Within ML-hybrid DFT (HSE06), Rb$_{2}$Si$_{3}$P$_{3}$At$_{2}$ (Imma, No. 74) is found to have an estimated E$_{g}$^dir of 1.85 eV.

Within ML-DFT (r2SCAN), BeWN$_{2}$ (Pna2$_{1}$, No. 33) is found to have a Young's modulus of 459 GPa.

Within ML-r²SCAN+rVV10 shifted to the HSE06 gap, Tl$_{2}$AuBr$_{5}$ (I4mm, No. 107) is found to have a direct optical absorption coefficient α at λ = 589 nm of 16.4 per μm.

Within ML-DFT (r2SCAN), CaScNi (Imma, No. 74) is found to have a density of states at the Fermi energy of 0.86 per eV per atom.

Mg$_{4}$PdIn$_{3}$ (P4/mmm, No. 123) was studied in ML-DFT (r2SCAN), where its bare intraband plasma frequency ħω_p equals 7.58 eV.

Na$_{3}$Ca$_{2}$BiO$_{6}$ (Fddd, No. 70) was studied in ML-DFT (r2SCAN), where its vibrational Helmholtz free energy at 200 K equals 42.2 meV atom⁻¹.

RaLa$_{2}$CoS$_{5}$ (I4/mcm, No. 140) (temp. 300 K) was studied in ML-DFT (r2SCAN), where its median group velocity of heat-carrying phonons equals 2.23 km/s.

Within ML-r²SCAN with spin–orbit coupling, AlB$_{4}$P$_{4}$N (R3m, No. 160) is found to have a spin-splitting coefficient α for conduction electrons of 0.0472 eV Å.